Output of a DFT surrogate for real and hypothetical materials:

According to ML-r2SCAN+rVV10, I4/mmm Ba4Sb2O(001) on Pn-3m SiC2N4(110) has an interface dipole (ID) of -0.97 eV.